Y$_{2}$SiO$_{5}$(20$\bar{1}$) (C2/c) covered by AgInS$_{2}$(110) (I$\bar{4}$2d) by ML-r2SCAN+rVV10 with HSE06 band edges -> VBO (film relative to the substrate) 2.23 eV
Co$_{3}$O$_{12}$Sc$_{2}$Y$_{3}$ in Ia$\bar{3}$d, Co/Sc site exchange, charge: 0 by ML-r2SCAN -> defect formation energy E$_{form}$ of a closely spaced antisite pair 1.25 eV
Be$_{13}$Sr in Fm$\bar{3}$c by ML-PBEsol -> shear modulus 108 GPa
CoSi$_{2}$Y$_{2}$ in C2/m by ML-r2SCAN -> Drude plasma energy ħΩ_p 1.96 eV
InAs/In$_{0.5625}$Al$_{0.1875}$Ga$_{0.25}$As grown on InP(110) by ML-HSE06 + spin-orbit coupling (remark: this method failed a lab check) -> CBO (second layer relative to the first layer) 0.26 eV
a-Te$_{0.61}$Ba$_{0.39}$O$_{x}$ by ML-r2SCAN (remark: a learned potential made the glass) -> predicted E$_{gap}$ (incl. tail states) 2.71 eV
Ba5Sr5In4Ga2 in C2/m by ML-r2SCAN -> B$_{0}$ 20.0 GPa
amorphous Ge14Sb23S63 by ML-HSE06 (remark: a learned potential made the glass) -> predicted band gap excluding tail states 2.72 eV
As$_{4}$Fe$_{3}$Li$_{3}$Na$_{3}$O$_{16}$ in I2$_{1}$3 by ML-HSE06, on the structure from r2SCAN+U -> optical dielectric constant 2.93
InGaSe3S2 in Cc by ML-r2SCAN -> hole effective mass 1.67 m_0
KSnAs(10$\bar{1}$0) (P6$_{3}$mc) on top of BaSe(100) (Fm$\bar{3}$m) by ML-r2SCAN+rVV10 (remark: this method failed a lab check) -> separation work 0.44 J m⁻²
S$_{2}$Si in C2/m, (311) facet, from the bulk band edges by ML-HSE06 -> ionisation energy 7.01 eV
bilayer Nb$_{2}$CS$_{2}$ by ML-r2SCAN+rVV10 (remark: this method failed a lab check) -> interfacial work of separation 0.384 J m⁻²
Bi$_{6}$In$_{6}$O$_{28}$Pt$_{3}$Te in P1 by ML-r2SCAN -> B$_{0}$ 147 GPa
Au$_{6}$MnPd$_{2}$ in C2/m by ML-r2SCAN -> shear modulus 37.0 GPa
Al$_{0.4375}$Ga$_{0.5625}$Sb/In$_{0.0625}$Al$_{0.25}$Ga$_{0.6875}$P grown on In$_{0.3125}$Ga$_{0.6875}$As(001) by ML-HSE06 + spin-orbit coupling (remark: this method failed a lab check) -> CBO (second layer relative to the first layer) -0.29 eV
MoO$_{4}$Ra in I4$_{1}$/a by ML-r2SCAN+rVV10 -> formation energy -2.76 eV/atom
a-Si-Ta-Sr-O-N (cation ratio Si:Ta:Sr = 63:28:9, N/(N+O) = 0.06) by an ML model of a learned potential -> density (d) 3.94 g/cm3
amorphous Zn52W30Si9Ge9 oxide by ML-r2SCAN+rVV10 (remark: a learned potential made the glass) -> per-atom formation energy -2.02 eV/atom
Li4RhTiO6 in C2 by ML-r2SCAN -> predicted E$_{g}$ 0.16 eV
CrMn$_{2}$Ti$_{9}$ in P4/mmm by ML-r2SCAN -> predicted E$_{g}$ 0.00 eV
MgO$_{3}$Pd in R$\bar{3}$, lithium at the magnesium position (LiMg) by an ML model of the study of a defect (r2SCAN+rVV10, against HSE06's band edges, with one trapped carrier's self-interaction removed) (remark: further charges may be stable) -> defect formation enthalpy at mid-gap E$_{F}$ under the growth conditions most favourable to the defect 0.78 eV
Cu(001)/corundum-type Ga$_{2}$O$_{3}$(11$\bar{2}$0) stack by ML-r2SCAN+rVV10 with HSE06 band edges -> n-type SBH 0.77 eV
a-SiO$_{2}$/a-HfO$_{2}$ heterostructure with a ternary oxide interlayer of 75 cation% Ca and 25 cation% Ga by ML-r2SCAN (remark: a learned potential made the glass; this method failed a lab check; the HfO2 is largely crystalline) -> ΔV$_{T}$ -0.661 V